A fitted model's guesses for known or invented materials:

the LaGaO₃/Ca₀.₅Pb₀.₅ZrO₃ heterojunction grown on K₀.₅Na₀.₅NbO₃(001) was studied in an ML model of a dielectric-dependent hybrid+SOC (remark: this method failed a lab check), where its valence band lineup (LaGaO₃ measured from Ca₀.₅Pb₀.₅ZrO₃) equals -1.16 eV. the β-Al₀.₇₅In₀.₅Ga₀.₇₅O₃/β-(Al₀.₁₂₅Ga₀.₈₇₅)₂O₃ heterojunction grown on β-Al₁.₂₅In₀.₅Ga₀.₂₅O₃(001) was studied in an ML model of a dielectric-dependent hybrid+SOC (remark: this method failed a lab check), where its valence band lineup (β-Al₀.₇₅In₀.₅Ga₀.₇₅O₃ measured from β-Al₀.₂₅Ga₁.₇₅O₃) equals 0.05 eV. Within an ML model of a dielectric-dependent hybrid+SOC, the K₀.₅Ag₀.₅TaO₃/YGaO₃ heterojunction grown on NdGaO₃(001) (remark: this method failed a lab check) is found to have a valence band lineup (K₀.₅Ag₀.₅TaO₃ measured from YGaO₃) of 0.60 eV. Within an ML model of a dielectric-dependent hybrid+SOC, Ba0.5Sr0.5TiO3/AgNbO3 on SrTiO3(001) (remark: this method failed a lab check) is found to have a valence band lineup (Ba₀.₅Sr₀.₅TiO₃ measured from AgNbO₃) of -0.56 eV. Within an ML model of a dielectric-dependent hybrid+SOC, the β-Al₀.₇₅In₀.₂₅GaO₃/β-ScIn₀.₅Ga₀.₅O₃ heterojunction grown on β-AlGaO₃(001) (remark: this method failed a lab check) is found to have a valence band lineup (β-Al₀.₇₅In₀.₂₅GaO₃ measured from β-ScIn₀.₅Ga₀.₅O₃) of -0.20 eV. the β-Ga₂Te₃/β-Al₁.₅In₀.₂₅Ga₀.₂₅O₃ heterojunction grown on β-Al₀.₅In₀.₅GaO₃(2̄01) was studied in an ML model of a dielectric-dependent hybrid+SOC (remark: this method failed a lab check), where its valence band lineup (β-Ga₂Te₃ measured from β-Al₁.₅In₀.₂₅Ga₀.₂₅O₃) equals 0.74 eV. β-Al1.5In0.25Ga0.25O3/β-AlGaO3 on β-AlIn0.25Ga0.75O3(010) was studied in an ML model of a dielectric-dependent hybrid+SOC (remark: this method failed a lab check), where its valence band lineup (β-Al₁.₅In₀.₂₅Ga₀.₂₅O₃ measured from β-AlGaO₃) equals -0.20 eV. the β-Ga₂O₃/β-(In₀.₂₅Ga₀.₇₅)₂O₃ heterojunction grown on β-Al₀.₂₅Ga₁.₇₅O₃(010) was studied in an ML model of a dielectric-dependent hybrid+SOC (remark: this method failed a lab check), where its valence band lineup (β-Ga₂O₃ measured from β-In₀.₅Ga₁.₅O₃) equals -0.07 eV. the β-(Al₀.₆₂₅Ga₀.₃₇₅)₂O₃/β-(In₀.₁₂₅Ga₀.₈₇₅)₂O₃ heterojunction grown on β-Al₀.₅In₀.₂₅Ga₁.₂₅O₃(010) was studied in an ML model of a dielectric-dependent hybrid+SOC (remark: this method failed a lab check), where its valence band lineup (β-Al₁.₂₅Ga₀.₇₅O₃ measured from β-In₀.₂₅Ga₁.₇₅O₃) equals -0.03 eV. Within an ML model of a dielectric-dependent hybrid+SOC, the Ba₀.₅Sr₀.₅ZrO₃/PbHfO₃ heterojunction grown on SrTiO₃(001) (remark: this method failed a lab check) is found to have a valence band lineup (Ba₀.₅Sr₀.₅ZrO₃ measured from PbHfO₃) of -1.16 eV. Within an ML model of a dielectric-dependent hybrid+SOC, β-Al0.5In0.5GaO3/β-AlGaO3 on β-In0.25Ga1.75O3(010) (remark: this method failed a lab check) is found to have a valence band lineup (β-Al₀.₅In₀.₅GaO₃ measured from β-AlGaO₃) of 0.18 eV. Within an ML model of a dielectric-dependent hybrid+SOC, the β-(In₀.₂₅Ga₀.₇₅)₂O₃/β-Al₀.₇₅In₀.₂₅GaO₃ heterojunction grown on β-Ga₂O₃(001) (remark: this method failed a lab check) is found to have a valence band lineup (β-In₀.₅Ga₁.₅O₃ measured from β-Al₀.₇₅In₀.₂₅GaO₃) of 0.15 eV.